Rough figures, taken from calculations and perturbed at random

At the approximate HSE06 level, the C_O-F_O pair in m-HfO2 (remark: at or just beyond a band edge in HSE06) shows a -1/-2 thermodynamic level (from VBM) of 6.02 eV. According to approximate DFT-HSE06, the complex formed by magnesium on the silicon site and vanadium on the silicon site in 4H-SiC has an E(0/+1) - E_VBM of 0.05 eV.